Estimates, from a fitted model

ML-estimated C33 [GPa]:
B2GeMo5 = 397
CaRu2 = 211
Sr(HO)2 = 35.5
LuCo2B2C = 327
CaSn2 = 62
Rb3N = 20.9